Surrogate-model predictions

- c-BN, gallium-lithium pair (Ga_{N}–Li_{B}): ML-predicted HSE06 (remark: shallow levels aren't counted) (+1/0) donor level above the valence band 2.1 eV
- cubic Sc2O3, manganese-nitrogen pair (Mn_{Sc}–N_{i}): ML-estimated HSE06 (remark: shallow levels aren't counted) acceptor ionization energy (0/−1) 2.71 eV
- InGaZnO4 [#10], magnesium-silicon pair (Mg_{Zn}–Si_{O}), an ordered alloy: surrogate HSE06 (remark: shallow levels aren't counted) acceptor ionization energy (0/−1) 2.5 eV
- InP, manganese-oxygen pair (Mn_{In}–O_{P}): estimated HSE06 (remark: shallow levels aren't counted) (+1/0) donor level above the valence band 0.21 eV
- rutile SnO2, nitrogen-tungsten pair (N_{O}–W_{Sn}): estimated HSE06 (remark: shallow levels aren't counted) (+1/0) donor level above the valence band 2.82 eV
- Si, lithium-manganese pair (Li_{i}–Mn_{i}): surrogate HSE06 (remark: shallow levels aren't counted) (+2/+1) double donor level above the valence band 0.62 eV
- zircon-type HfSiO4, carbon-sodium pair (C_{O}–Na_{Hf}): ML-predicted HSE06 (remark: shallow levels aren't counted) (−1/−2) double acceptor level above the valence band 4.21 eV
- alpha-BeO, carbon-zinc pair (C_{O}–Zn_{Be}): estimated HSE06 (remark: shallow levels aren't counted) (−1/−2) double acceptor level above the valence band 4.82 eV
- GaAs, fluorine-tin pair (F_{As}–Sn_{Ga}): ML-HSE06 (remark: shallow levels aren't counted) (+3/+1) transition level above the valence band 0.05 eV
- alpha-quartz SiO2 [#154], lithium-magnesium pair (Li_{Si}–Mg_{Si}): surrogate HSE06 (remark: shallow levels aren't counted) (−4/−5) transition level above the valence band 5.62 eV
- ZnO, gallium-tantalum pair (Ga_{Zn}–Ta_{Zn}): ML-HSE06 (remark: shallow levels aren't counted) (+4/+3) transition level above the valence band 1.39 eV
- GaP, nitrogen-zirconium pair (N_{P}–Zr_{Ga}): ML-HSE06 (remark: shallow levels aren't counted) acceptor ionization energy (0/−1) 1.95 eV
- ZnSe, calcium-molybdenum pair (Ca_{Zn}–Mo_{Zn}): ML-estimated HSE06 (remark: shallow levels aren't counted) acceptor ionization energy (0/−1) 2.41 eV
- hexagonal La2O3 [P-3m1], Re on La's site next to interstitial O: ML-predicted HSE06 (remark: shallow levels aren't counted) (+1/0) donor level above the valence band 2.19 eV
- CuAu-I ordered In0.5Ga0.5As, iron-chromium pair (Fe_{In}–Cr_{i}), an ordered alloy: ML-predicted HSE06 (remark: shallow levels aren't counted) (+1/0) donor level above the valence band 0.4 eV
- rutile (TiO2), zinc-copper pair (Zn_{Ti}–Cu_{i}): estimated HSE06 (remark: shallow levels aren't counted) (+3/+2) triple donor level above the valence band 0.21 eV
- baddeleyite-type HfO2, oxygen-chromium pair (O_{Hf}–Cr_{i}): ML-HSE06 (remark: shallow levels aren't counted) (−1/−2) double acceptor level above the valence band 3.79 eV
- cubic In2O3, boron-germanium pair (B_{In}–Ge_{In}): surrogate HSE06 (remark: shallow levels aren't counted) (+2/+1) double donor level above the valence band 0.58 eV
- β-Si3N4, defect pair of carbon substituting for nitrogen and a vanadium interstitial defect: surrogate HSE06 (remark: shallow levels aren't counted) acceptor ionization energy (0/−1) 4.73 eV
- GaN, beryllium-manganese pair (Be_{i}–Mn_{i}): estimated HSE06 (remark: shallow levels aren't counted) (+1/0) donor level above the valence band 3.03 eV
- wurtzite AlN [P63mc], P on Al's site next to interstitial Fe: ML-estimated HSE06 (remark: shallow levels aren't counted) (+3/+2) triple donor level above the valence band 1.98 eV
- C [Fd-3m], N on C's site next to interstitial K: ML-estimated HSE06 (remark: shallow levels aren't counted) (+2/+1) double donor level above the valence band 1.53 eV
- c-BAs, vacancy-lithium pair (V_{B}–Li_{i}): ML-estimated HSE06 (remark: shallow levels aren't counted) (+1/0) donor level above the valence band 0.03 eV
- rutile GeO2, hydrogen-lithium pair (H_{i}–Li_{i}): estimated HSE06 (remark: shallow levels aren't counted) (+2/0) transition level above the valence band 3.61 eV
- GaSb, molybdenum-oxygen pair (Mo_{Ga}–O_{Sb}): ML-HSE06 (remark: shallow levels aren't counted) (+1/0) donor level above the valence band 0.12 eV
- beta-Ga2O3 [#12], nitrogen-carbon pair (N_{O}–C_{i}): ML-predicted HSE06 (remark: shallow levels aren't counted) (+2/+1) double donor level above the valence band 1.15 eV
- sinoite (Si2N2O), oxygen-scandium pair (O_{N}–Sc_{Si}): ML-estimated HSE06 (remark: shallow levels aren't counted) (0/−2) transition level above the valence band 5.45 eV
- 2H-WSe2 [#194], carbon-lutetium pair (C_{W}–Lu_{W}): surrogate HSE06 (remark: shallow levels aren't counted) (−2/−3) triple acceptor level above the valence band 1.28 eV
- 3C-SiC [#216], sulfur-tellurium pair (S_{C}–Te_{C}): surrogate HSE06 (remark: shallow levels aren't counted) (+3/+2) triple donor level above the valence band 1.88 eV
- ZrSiO4 [#141], titanium-nitrogen pair (Ti_{Si}–N_{i}): ML-estimated HSE06 (remark: shallow levels aren't counted) (−1/−2) double acceptor level above the valence band 4.79 eV
- m-ZrO2, fluorine-iron pair (F_{i}–Fe_{i}): ML-HSE06 (remark: shallow levels aren't counted) (+3/+2) triple donor level above the valence band 0.66 eV
- α-Al2O3, calcium-fluorine pair (Ca_{Al}–F_{i}): surrogate HSE06 (remark: shallow levels aren't counted) (−1/−2) double acceptor level above the valence band 2.47 eV